amorphous PTeSe (atomic ratio P:Te:Se = 36:41:23) / ML-r2SCAN+rVV10 (remark: a learned potential made the glass) / density (d): 4.6 g/cm^3
Mg2PN3 (space group Cmc21), (010) facet, from the bulk band edges / ML-DFT-r2SCAN / E_vac − E_VBM: 5.0 eV
AuGeNbO5 (space group P-1), Ge vacancy / ML-r2SCAN with HSE06 band edges (remark: further charges may be stable) / (+1/0) thermodynamic transition level above the valence band edge: 0.3 eV
Cu3NbTe4 (space group P-43m), interstitial H / ML-r2SCAN+rVV10 with HSE06 band edges (remark: further charges may be stable) / (+1/0) thermodynamic transition level above the valence band edge: 0.6 eV
KWO2F3 (space group Imma), fluorine interstitial / ML-DD-RSH-CAM (remark: further charges may be stable) / (0/−1) thermodynamic transition level above the valence band edge: 4.4 eV
La2Pd2Sn (space group P4/mbm), (201) facet / ML-DFT-r2SCAN / work function φ: 3.2 eV
Ag3NbS4 (space group P-43m), Zr on Nb's site, in the growth that favours it most / ML-r2SCAN+rVV10 with HSE06 band edges (remark: further charges may be stable) / defect formation energy at mid-gap: 0.6 eV
R-3m Bi2Te3(0001) on P-4m2 InGaP2(100) [zincblende (110)] / ML-r2SCAN+rVV10 with HSE06 band edges / valence band offset of Bi2Te3 with respect to InGaP2: -0.2 eV